Compound; Space group; Case; Functional; Remark; Acceptor ionization energy (-1/0) [eV]
CeFe4P12; Im-3; Sn on P's site; ML-r²SCAN with HSE06 band edges; further charges may be stable; 0.1
ordered K0.5Na1.5CaOsN4; Cc, no. 9; Gd(Na); ML-HSE06; "further charges may be stable; 4f levels left out"; 2.6
ordered CaZr0.5Ti0.5SiO5; P-1, no. 2; Cr(Zr); ML-r²SCAN with HSE06 band edges; further charges may be stable; 2.5
Al4CO4 (aluminium tetraoxycarbide); Cmc2_1, no. 36; Ge(Al); ML-r²SCAN with HSE06 band edges; further charges may be stable; 4.2
YB3O6 (yttrium metaborate); Ibam, no. 72; I(O); ML-r²SCAN with HSE06 band edges; further charges may be stable; 4.8
BaMg2Sb2; P-3m1, no. 164; Sn(Sb); ML-r²SCAN+rVV10 with HSE06 band edges; further charges may be stable; 0.4
Nb2Pt3S8; Pbam, no. 55; In(S); ML-r²SCAN with HSE06 band edges; further charges may be stable; 0.8
Ca3AlN3; P6_3/m, no. 176; Co(Al); ML-HSE06; further charges may be stable; 1.3
BaAg2SnSe4; I222, no. 23; O(Se); ML-r²SCAN+rVV10 with HSE06 band edges; further charges may be stable; 0.8
SrGaTaO5; C2/c, no. 15; Pd(Ta); ML-HSE06; further charges may be stable; 1.4
CuMg2InS4; I-42m, no. 121; Eu(In); ML-r²SCAN with HSE06 band edges; further charges may be stable; 1.6
La2O3 (lanthanum sesquioxide); Ia-3, no. 206; N(O); ML-DD-RSH-CAM; further charges may be stable; 3.3